Neural-network predictions for materials that may not exist:

When rhombohedral thallium gallium oxide TlGa31O48 [No. 146] is calculated with ML-hybrid DFT (HSE06), the predicted band gap E_g is 3.87 eV.
When monoclinic magnesium manganese bromide MgMnBr4 [No. 10] is calculated with ML-hybrid DFT (HSE06), the predicted band gap E_g is 4.59 eV.
When tetragonal NaSbF4 [No. 109] is calculated with ML-hybrid DFT (HSE06), the predicted band gap E_g is 5.56 eV.
When monoclinic C17H16N2O5 [No. 9] is calculated with ML-hybrid DFT (HSE06), the predicted band gap E_g is 3.26 eV.
We ran ML-hybrid DFT (HSE06) on monoclinic cesium thallium lead oxide Cs2Tl2PbO6 [No. 12] and found that its predicted band gap E_g is 2.17 eV.
When Be2NbN3 [C2/c] is calculated with ML-DD-RSH-CAM with spin-orbit coupling, the predicted band gap E_g is 2.49 eV.
We ran ML-GW (G0W0@HSE06) on monoclinic titanium cadmium molybdenum sulfide Ti2Cd4MoS10 [No. 15] and found that its predicted band gap E_g is 0.89 eV.
When cubic Ta3B3P4 [No. 220] is calculated with ML-hybrid DFT (HSE06), the predicted band gap E_g is 0.00 eV.
When tetragonal LiY2MgSn2Bi2 [No. 115] is calculated with ML-hybrid DFT (HSE06), the predicted band gap E_g is 0.00 eV.
When orthorhombic Ca3O2Se [No. 63] is calculated with ML-hybrid DFT (HSE06), the predicted band gap E_g is 3.60 eV.
We ran ML-hybrid DFT (HSE06) on trigonal Na2Pd(OAg)6 [No. 147] and found that its predicted band gap E_g is 1.29 eV.
When orthorhombic lanthanum yttrium copper sulfide La2YCuS5 [No. 62] is calculated with ML-hybrid DFT (HSE06), the predicted band gap E_g is 1.63 eV.
We ran ML-evGW0 on monoclinic calcium chromium tin oxide Ca23CrSn4O32 [No. 10] and found that its predicted band gap E_g is 2.76 eV.
When triclinic Si3Bi4OF22 [No. 1] is calculated with ML-hybrid DFT (HSE06), the predicted band gap E_g is 6.42 eV.
When FeZn2SnTe3S [Cm] is calculated with ML-hybrid DFT (HSE06), the predicted band gap E_g is 1.18 eV.
When hexagonal magnesium calcium oxide MgCa2O3 [No. 169] is calculated with ML-hybrid DFT (HSE06), the predicted band gap E_g is 5.05 eV.
We ran ML-DD-r2SCANH with spin-orbit coupling on cubic Zn3Ni9Te8Se4 [No. 198] and found that its predicted band gap E_g is 0.71 eV.
We ran ML-hybrid DFT (HSE06) on tetragonal ordered Sn0.5Ge0.5N [No. 122] and found that its predicted band gap E_g is 1.18 eV.
We ran ML-hybrid DFT (HSE06) on monoclinic calcium magnesium tungsten oxide Ca6MgW2O12 [No. 12] and found that its predicted band gap E_g is 1.38 eV.
When Tl2Sn(PO4)2 [P-3] is calculated with ML-hybrid DFT (HSE06), the predicted band gap E_g is 4.99 eV.
We ran ML-DD-r2SCANH with spin-orbit coupling on Cu9PdGe10P20 [I-4] and found that its predicted band gap E_g is 0.48 eV.
We ran ML-hybrid DFT (HSE06) on rhombohedral yttrium platinum phosphide Y2Pt3P [No. 166] and found that its predicted band gap E_g is 0.00 eV.
When orthorhombic manganese iridium oxide MnIrO4 [No. 65] is calculated with ML-hybrid DFT (HSE06), the predicted band gap E_g is 0.00 eV.
When monoclinic Nb3CSe3 [No. 11] is calculated with ML-hybrid DFT (HSE06), the predicted band gap E_g is 0.00 eV.